Estimated by a model fitted to DFT

Q: What does surrogate HSE06 give for interstitially diffusing P in charge state +5 in Cu2O in Pn-3m (cuprite)?
A: The rate-limiting migration barrier is 1.6 eV.